{"formula": "Ba4Sr2BeZn2Si3B2", "sg": "I4mm, tetragonal", "xc": "ML-DFT-r2SCAN", "highest plasma frequency [eV]": 2.1}
{"formula": "V4Fe3Ni", "sg": "Pmmm, orthorhombic", "xc": "ML-DFT-r2SCAN", "highest plasma frequency [eV]": 4.9}
{"formula": "Mg3Rh2", "sg": "I4/mmm, tetragonal", "xc": "ML-DFT-r2SCAN", "highest plasma frequency [eV]": 5.9}
{"formula": "Ti5Cu3Te19", "sg": "I4/mmm, tetragonal", "xc": "ML-DFT-r2SCAN", "highest plasma frequency [eV]": 3.4}
{"formula": "La21Te7Rh4Au2", "sg": "P42/mcm, tetragonal", "xc": "ML-r²SCAN+rVV10", "highest plasma frequency [eV]": 2.5}
{"formula": "VTe5", "sg": "C2/m, monoclinic", "xc": "ML-DFT-r2SCAN", "highest plasma frequency [eV]": 2.2}
{"formula": "YSe2ZnGa2", "sg": "P-3m1, trigonal", "xc": "ML-DFT-r2SCAN", "highest plasma frequency [eV]": 4.5}
{"formula": "Sc4NiPt3", "sg": "Pmm2, orthorhombic", "xc": "ML-DFT-r2SCAN", "highest plasma frequency [eV]": 5.2}